Machine-learning estimates, not calculations

crystal	symmetry	system	functional	remark	result
cubic InP	F-43m	Zn on the In sublattice as a nearest neighbour of the As_In substitutional defect	ML-predicted HSE06	shallow levels aren't counted	transition level above valence band (+1/0) 0.89 eV
3C-SiC	F-43m	complex of boron replacing a silicon atom and beryllium on the silicon site	ML-predicted HSE06	shallow levels aren't counted	transition level above valence band (0/-1) 0.49 eV
α-Al2O3	-	Mo in place of one Al atom next to a Mn_i interstitial	ML-estimated HSE06	shallow levels aren't counted	0/-1 level relative to the VBM 6.16 eV
monoclinic HfO2	-	B atom occupying a Hf site next to a Li interstitial	estimated HSE06	shallow levels aren't counted	+1/0 level, VBM-referenced 0.78 eV
zinc-blende GaP	-	extra, interstitial copper atom beside a N_P substitution	estimated HSE06	shallow levels aren't counted	ε(+1/-1) − E_V 1.76 eV
bixbyite In2O3	-	single Li atom replacing In directly beside one Ge atom in place of a host In atom	ML-predicted HSE06	shallow levels aren't counted	transition level above valence band (0/-1) 0.99 eV
diamond cubic Si	Fd-3m	extra Mn atom between lattice sites paired with an interstitial Li atom at nearest-neighbour distance	estimated HSE06	shallow levels aren't counted	transition level above valence band (+1/0) 0.95 eV
cubic BN	-	Na on B's site next to a vacancy of B	surrogate HSE06	shallow levels aren't counted	transition level above valence band (+1/0) 0.6 eV
zinc-blende GaAs	-	interstitial F immediately neighbouring Cl substituting for As	ML-estimated HSE06	shallow levels aren't counted	ε(+1/-1) − E_V 1.28 eV
wurtzite AlN	P63mc	complex of P on the N site and a Sn_Al substitution	estimated HSE06	shallow levels aren't counted	location of ε(+2/+1) above the valence band edge 0.24 eV
monoclinic ZrO2	-	K_Zr-W_Zr complex	surrogate HSE06	shallow levels aren't counted	-1/-2 ionization level above the VBM 3.65 eV
α-quartz SiO2	-	N_O substitutional defect as a nearest neighbour of Se at a site normally held by O	surrogate HSE06	shallow levels aren't counted	transition level above valence band (0/-1) 3.92 eV